# Learned estimates of DFT results for known or invented materials

compound; space group; system; functional; remark; result
triclinic As4Ca6Mo3O22; #2; Mo self-interstitial, in the growth that favours it most; ML-r²SCAN with HSE06 band edges; further charges may be stable; formation energy for EF in the middle of the band gap 4.29 eV
Zn2As2O7; C2/c; P on As's site, in the growth that favours it most; ML-r²SCAN with HSE06 band edges; further charges may be stable; formation energy for EF in the middle of the band gap 0.22 eV
monoclinic ordered SnSe0.5S1.5; #8; antisite Se on the S sublattice, in the growth that favours it most; ML-r²SCAN+rVV10 with HSE06 band edges; further charges may be stable; formation energy for EF in the middle of the band gap -0.02 eV
monoclinic Mn3O4; #14; vanadium at the Mn position; an ML model of the study of a defect (r²SCAN+rVV10, against HSE06's band edges); further charges may be stable; E_form (mid-gap Fermi level, growth conditions favoring the defect) 0.45 eV